Neural-network predictions for materials that may not exist:

Ge2HfO8Zr in I-4, #82, 300 K by ML-r2SCAN => ω at 90% κ_ph accumulation 243 cm⁻¹
Hf3InWCl6O6 in P-1, at 300 K by ML-r2SCAN => ω at 90% κ_ph accumulation 278 cm⁻¹